Estimates, from a fitted model

ML-estimated average atomic volume [Å³]
PbMo2O5: 13.33
As3NiO9Rb: 14.74
Ba2P2Te2O11: 15.46
BaGa2O4: 15.55
BMg: 12.48
Gd2B6H6O15 [C2/c]: 9.31
ReBi3Se8: 26.0
Na2Si17N18 [P31m]: 11.55
CsBe2Cl5: 26.8
Ca2N5H7O13: 10.91
Li6GdAs6Pd3Ru2: 16.13
ZnH8C7BrClO: 12.50
TaH5C3NI5: 22.3
SrC2Se2N2: 20.8
Yb4Ga20Co11: 15.01
La0.4Eu0.6Al3: 21.5
LiNb0.6Ta0.4O3: 10.54
KIO: 29.1
Yb2Ge3Bi4O15: 14.17
Rb3Bi2As3O12: 16.78
Ag7H4Cl4FFeO: 16.20
Rb4Ca3H10: 20.0
KPrCdTe3: 35.4
TbCd6Sn6: 24.8